Formula; Space group; Method; Remark; Result
CoZr3; Pmmm; ML-r²SCAN; -; predicted VBM–CBM gap 0.00 eV
K6Sn4Se12O; R-3m; ML-r2SCAN+rVV10; -; B0 21.0 GPa
Fe (110) coating on HfN (110); -; ML-r2SCAN+rVV10; this method failed a lab check; work of interfacial separation per unit area 3.88 J/m²
Hf7TiNi16IrPt7; Pm; ML-r2SCAN, quasi-harmonic to first order; -; αV/3 at room temperature (r2SCAN) 9.2 ×10⁻⁶ K⁻¹
InP/MgSe interface (substrate: AlSb(001)); -; ML-HSE06 with spin–orbit coupling; this method failed a lab check; conduction band offset of MgSe with respect to InP 0.92 eV
La (111) coating on BaO-terminated BaTiO3 (001); -; ML-r2SCAN+rVV10; this method failed a lab check; work of interfacial separation per unit area 1.12 J/m²
FeSrK2As2; P-4m2, No. 115; ML-r2SCAN+rVV10; -; electron band mass 1.38 m₀
amorphous Fe35P20Co41Te4; -; ML-r²SCAN; "a learned potential made the glass; the modulus is about 15% above a fully relaxed glass's"; elastic modulus (E) 144 GPa